Output of a DFT surrogate for real and hypothetical materials (not first-principles results):

crystal	symmetry	theory	colour CIELAB (L*)
Pd2Sr9Ca3	Immm	ML-r²SCAN	86